Surrogate-model predictions

Within ML-hybrid DFT (HSE06), the Ge_{Y}-Be_{i} complex in cubic Y2O3 in Ia-3 (remark: shallow levels aren't counted) is found to have a transition level ε(3+/+) measured from the VBM of 2.97 eV.